{"formula": "CsCu2ICl2", "sg": "P21/m", "xc": "ML-r2SCAN+rVV10", "estimated band gap [eV]": 2.42}
{"formula": "KCl", "sg": "P1", "xc": "ML-r2SCAN", "remark": "without LO-TO splitting", "highest zone-center phonon frequency [cm-1]": 166}
{"formula": "a-Si0.67Ti0.21Ta0.12O1.47N0.39", "xc": "an ML model of a learned potential", "density [g/cm³]": 3.33}
{"formula": "K3Na6Mg2Cu4Cl21", "sg": "C2/m", "xc": "ML-r2SCAN+rVV10", "estimated band gap [eV]": 0.91}